Machine-learning estimates, not calculations

1. tetragonal TaNi₂(001) on cubic Pr₂O₃(100): surrogate r2SCAN+rVV10 (remark: this method failed a lab check: work of separation) interfacial work of separation 1.62 J/m²
2. cubic PaN(111) on rhombohedral KErS₂(0001): surrogate r2SCAN+rVV10 (remark: this method failed a lab check: work of separation) interfacial work of separation 0.39 J/m²
3. TiSi₂(001) (Cmcm) on tetragonal Sr₄P₂O(001): surrogate r2SCAN+rVV10 (remark: this method failed a lab check: work of separation) interfacial work of separation 0.94 J/m²
4. tetragonal FePt(001) on tetragonal ZnSiAs₂(110): surrogate r2SCAN+rVV10 (remark: this method failed a lab check: work of separation) interfacial work of separation 3.09 J/m²
5. cubic AuZn(111) on hexagonal ZrTe(112̄0): surrogate r2SCAN+rVV10 interfacial work of separation 1.76 J/m²
6. P21/m MoTe2(001) on Ibam V6Si5(011): surrogate r2SCAN+rVV10 interfacial work of separation 0.96 J/m²
7. cubic Al(111) on orthorhombic BaAu₂P₄(001): surrogate r2SCAN+rVV10 (remark: this method failed a lab check: work of separation) interfacial work of separation 1.63 J/m²
8. P6422 TaSi2(0001) on Pnma Fe3C(110): surrogate r2SCAN+rVV10 interfacial work of separation 4.62 J/m²
9. cubic PdGa(111) on cubic LaPb₃(100): surrogate r2SCAN+rVV10 interfacial work of separation 2.26 J/m²
10. cubic Ta₃Al₂C(100) on cubic K₂SnCl₆(100): surrogate r2SCAN+rVV10 (remark: this method failed a lab check: work of separation) interfacial work of separation 1.28 J/m²
11. hexagonal Ti(101̄1) on tetragonal NbGa₃(101): surrogate r2SCAN+rVV10 interfacial work of separation 3.84 J/m²
12. tetragonal SnO₂(101) on orthorhombic TlAgTe(001): surrogate r2SCAN+rVV10 interfacial work of separation 1.02 J/m²
13. tetragonal SnO(001) on cubic TlBr(110): surrogate r2SCAN+rVV10 interfacial work of separation 0.34 J/m²
14. cubic YMg(111) on trigonal SrMg₂Sb₂(101̄1): surrogate r2SCAN+rVV10 (remark: this method failed a lab check: work of separation) interfacial work of separation 1.24 J/m²
15. rhombohedral ZnSnF₆(011̄2) on rhombohedral CaPdF₆(011̄2): surrogate r2SCAN+rVV10 interfacial work of separation 0.88 J/m²
16. orthorhombic ScGe(010) on cubic PbS(111): surrogate r2SCAN+rVV10 (remark: this method failed a lab check: work of separation) interfacial work of separation 1.19 J/m²
17. Im-3m Mo(110) on Pm-3m HoMg(100): surrogate r2SCAN+rVV10 interfacial work of separation 3.06 J/m²
18. Fm-3m LaMg3(110) on P63/mcm Ti5Si3(10-11): surrogate r2SCAN+rVV10 interfacial work of separation 2.38 J/m²
19. cubic Pt(100) on cubic CsF(110): surrogate r2SCAN+rVV10 (remark: this method failed a lab check: work of separation) interfacial work of separation 0.61 J/m²
20. cubic ThRh₃(111) on trigonal Sb₂Te(0001): surrogate r2SCAN+rVV10 interfacial work of separation 2.36 J/m²
21. cubic Pb(100) on tetragonal SrS₂(112): surrogate r2SCAN+rVV10 (remark: this method failed a lab check: work of separation) interfacial work of separation 0.58 J/m²
22. tetragonal SnO₂(110) on orthorhombic Sn₂S₃(001): surrogate r2SCAN+rVV10 interfacial work of separation 0.51 J/m²
23. Fm-3m Li2Te(111) on P-3m1 La2O3(0001): surrogate r2SCAN+rVV10 interfacial work of separation 0.71 J/m²
24. cubic ScNi₂(111) on cubic CdSe(111)A: surrogate r2SCAN+rVV10 (remark: this method failed a lab check: work of separation) interfacial work of separation 2.2 J/m²